Estimates, from a fitted model

# ML-estimated band gap [eV]; ML-estimated average volume per atom [Å³]
BaBeGeSe4 | 2.5, 27
CoCu2O4 | 0.9, 10.0
PF3 | 7.7, 17.5
K3SmMn3As4 | 0.72, 25
In2FeTe4 | 0.9, 32
Ga4Cu2Te6.93O0.07 | 1.1, 28
LaZnFe5O10 | 1.8, 11.4
K2CdI4 | 3.6, 42
Ba3Ag2Ge6TeSe11 | 1.7, 28
tetragonal CsB3P2S10 [I4_1/a, no. 88] | 3.5, 23
Mn2TeRuO7 | 1.3, 11.4
cubic AgGe0.7Bi0.3S2 [Fm-3m, no. 225] | 1.4, 22
Sr4HoAlIrO9 | 1.5, 13.9
Cs2LiBiCl6 | 3.5, 30
cubic Rb2PbCl3Br3 [Fm-3m, no. 225] | 2.3, 32
Nd0.95Ce0.05O2.8Mg0.2 | 3.6, 13.8